Machine-learning estimates, not calculations

compound & functional & remark & W$_{sep}$ [J m-2] \\
\hline
Pd(001)/anti-anatase-type Mo$_2$N(100) stack & estimated r2SCAN+rVV10 & this method has passed no lab check, and failed one on pairs that react & 3.7 \\
Rh(001)/N-terminated ε-Fe2N-type Ta$_2$N($\bar{1}$2$\bar{1}$1) stack & estimated r2SCAN+rVV10 & this method has passed no lab check, and failed one on pairs that react & 4.9 \\
hexagonal NiAs(10$\bar{1}$0)/tetragonal Sn(100) & estimated r2SCAN+rVV10 & - & 1.3 \\
Pm-3m YbHg(100) on I4/mcm Mo5Ge3(100) & estimated r2SCAN+rVV10 & - & 2.6 \\
P4/mmm MnPt(101) on Pnma InSbS3(001) & estimated r2SCAN+rVV10 & this method failed a lab check: work of separation & 1.4 \\
Ce(111)/rock salt-type KBr(001) stack & estimated r2SCAN+rVV10 & this method failed a lab check: a work of adhesion's change between two substrates & 0.4 \\
Ni(001)/Ti-terminated orthorhombic perovskite-type CaTiO$_3$(010) stack & estimated r2SCAN+rVV10 & this method failed a lab check: a work of adhesion's change between two substrates & 1.8 \\
Fm-3m HfC(100) on Fm-3m LaP(100) & estimated r2SCAN+rVV10 & this method failed a lab check: work of separation & 1 \\
cubic PdAs$_2$(110)/monoclinic As$_2$Se$_3$(010) & estimated r2SCAN+rVV10 & this method failed a lab check: work of separation & 0.5 \\
tetragonal MoO$_2$(101)/hexagonal Pt$_2$B(0001) & estimated r2SCAN+rVV10 & - & 2.5 \\
cubic C(110)/tetragonal CdZnTe$_2$(100) [zincblende (110)] & estimated r2SCAN+rVV10 & - & 1.5 \\
F-43m ZnSe(110) on R-3m KNdTe2(10-14) & estimated r2SCAN+rVV10 & - & 0.3 \\
hexagonal Ti$_2$GaC(10$\bar{1}$0)/cubic CdTe(110) & estimated r2SCAN+rVV10 & this method failed a lab check: work of separation & 0.8 \\
Fm-3m NaCl(100) on P4/nmm AgLaOS(102) & estimated r2SCAN+rVV10 & - & 0.7 \\
cubic TiN(100)/cubic ZrC(100) & estimated r2SCAN+rVV10 & - & 1.4 \\
cubic YB$_{12}$(111)/trigonal MgCl$_2$(0001) & estimated r2SCAN+rVV10 & this method failed a lab check: work of separation & 0.2 \\